Rough figures, taken from calculations and perturbed at random

| formula | symmetry | system | theory | remark | result |
|---|---|---|---|---|---|
| wurtzite AlN | - | 1NN complex of H at an interstitial site with substitutional C on the N site | approximate HSE06 | - | binding energy (positive if they attract) (C_N(-1) + H_i(-1) → C_N–H_i(-2)) -0.5 eV |
| zircon-type HfSiO4 | - | complex of N on the O sublattice and P substituting for Si at nearest-neighbour separation | approximate HSE06 | N_O–P_Si(+5) may not be converged | transition level above valence band (+5/+2) 0.93 eV |
| In2O3 | - | +6 state of mobile interstitial Mo, bixbyite | approximate r2SCAN | r2SCAN's barrier changed by -0.56 eV from the smaller supercell to the larger, so it may not be converged in the cell's size; In r2SCAN another form that isn't compact lies up to 0.7 eV below the one that the barrier counts from; The lowest form's or the saddle's largest moves, in the smaller cell and then in HSE06, add up to over 0.8 Å, so HSE06's value is less sure | long-range migration barrier (in all three dimensions) 2.47 eV |
| alpha-quartz SiO2 | - | Mg on the Si sublattice directly beside one Hf atom in place of a host Si atom | approximate HSE06 | the host may rearrange around Hf_Si–Mg_Si(0); the host may rearrange around Mg_Si(0) | binding energy, neutral complex from neutral partners 1.6 eV |
| ZrSiO4 | I41/amd | F_O-V_Si pair | approximate HSE06 | F_O–v_Si(+1) can rearrange into a lower defect; the host may rearrange around F_O–v_Si(+1); F_O–v_Si can rearrange into a lower defect | transition level above valence band (+1/0) 2.23 eV |
| alpha-Al2O3 | - | Zn on Al's site next to a vacancy of O | approximate HSE06 | at or just beyond a band edge in HSE06 | ε(-1/-2) above the valence band maximum 8.13 eV |
| wurtzite ZnO | - | Li_Zn-V_Zn pair | approximate HSE06 | Li_Zn probably holds its hole too weakly here | binding energy of the complex formed via Li_Zn(-1) + v_Zn(-1) → Li_Zn–v_Zn(-2) 0.33 eV |
| Y2O3 | Ia-3 | interstitial Au diffusion, bixbyite, charge -1 | approximate HSE06 | - | hopping barrier for long-range diffusion (in all three dimensions) 1.91 eV |
| rutile TiO2 | - | Ga on Ti's site next to Mg on Ti's site | approximate HSE06 | sensitive to the host's soft mode; the host may rearrange around Ga_Ti–Mg_Ti(+2); Ga_Ti–Mg_Ti(0) may not be converged | +2/0 ionization level above the VBM 0.4 eV |
| Hf0.5Zr0.5O2 in hafnia's polar orthorhombic form, with Hf and Zr in alternate (001) planes | - | interstitial H next to interstitial O | approximate HSE06 | - | transition level above valence band (+1/-1) 1.32 eV |
| monoclinic ZrO2 | - | substitutional Cl on the O sublattice | approximate HSE06 | - | position of the +1/0 level above the VBM 4.81 eV |
| 4H-SiC | P63mc, #186 | defect pair of antisite Si on the C sublattice and a vanadium dopant on a Si site | approximate HSE06 hybrid DFT | - | association energy (neutral defects, energy cost of separating the pair) 1.1 eV |
| β-Si3N4 | - | Hf on Si's site next to a vacancy of N | approximate HSE06 | - | complex binding energy for total charge -2 1.94 eV |
| monoclinic HfO2 | P21/c | Sn on the Hf site next to a Li atom at an interstitial site | approximate HSE06 | - | binding energy (positive if they attract) (Fermi level at the host's own trapped hole's level) 0.24 eV |
| ZnSe | - | +2 state of interstitially diffusing Ca, zinc-blende | approximate HSE06 | - | diffusion barrier (in all three dimensions) 0.93 eV |
| diamond cubic Si | Fd-3m | C_Si-Sb_Si complex | approximate HSE06 | - | binding energy with the Fermi level at the conduction band's bottom 0.03 eV |